Compound & Space group & Theory & Remark & Result \\
\hline
YF3 (yttrium(III) fluoride) & P-3c1 & ML-r2SCAN meta-GGA & - & static k value 14.7 \\
MnSiS3 & P21 & ML-r2SCAN+rVV10, without spin-orbit coupling, over all directions & - & effective mass of electrons 2.66 m0 \\
Sr5B3O9Cl & C2221 & ML-HSE06 hybrid DFT & without LO-TO splitting & top zone-centre optical mode 1335 cm⁻¹ \\
SnAlTe3 & P-31m & ML-r2SCAN+D4 & - & lattice contribution to the thermal conductivity at 300 K (directional average, single isotope per element, r2SCAN + BTE) 2.53 W/m·K \\